Neural-network predictions (not first-principles results):

crystal & symmetry & system & method & remark & result \\
\hline
magnesium titanate & Pnma & Nb incorporated on the Ti sublattice (Nb_Ti) & ML-r²SCAN with HSE06 band edges & further charges may be stable & (+/0) thermodynamic transition level above the valence band edge 3.95 eV \\
Fm-3m SrCl2(110) on P6_3/mmc Ru(0001) & - & - & ML-r²SCAN+rVV10 & this method failed a lab check & work of separation 0.80 J m⁻² \\
glassy W0.48In0.45Ga0.07O2.22 & - & - & ML-r²SCAN+rVV10 & a learned potential made the glass & Young's modulus 60 GPa \\
amorphous Si66Sr24Al10 oxide & - & - & an ML model of a learned potential & - & density ρ 2.87 g/cc \\
Ti2N(111)/Sb(0001) interface & - & - & ML-r²SCAN+rVV10 & this method failed a lab check & work of separation 1.31 J m⁻² \\
MgHf3Zr4N8 & P-3m1 & - & ML-r²SCAN & - & E_f -1.85 eV/atom \\
Li2GdGeO3N & Cm & - & ML-HSE06 & - & predicted VBM–CBM gap 4.67 eV \\
Ta in Al at 550 K & - & - & ML-r²SCAN & - & ΔG_seg (bulk → GB) -0.32 eV \\
K2Na3Mg3TaO8 & Cm & - & ML-r²SCAN & - & κ_L (avg., isotopically pure, 300 K, r2SCAN-BTE) 3.10 W m-1 K-1 \\
Mn8Cu3Ir5 & P4/mmm & (101)-oriented surface & ML-r²SCAN & - & surface energy per unit area 2.25 J m⁻² \\
Cd3Sb2O6 & P-1 & - & ML-r²SCAN & - & high-frequency dielectric constant ε_∞ (r2SCAN) 4.61 \\
Ibam SiS2(010) on I-42d MgGeP2(110) & - & - & ML-r²SCAN+rVV10 & this method failed a lab check & work of separation 0.18 J m⁻² \\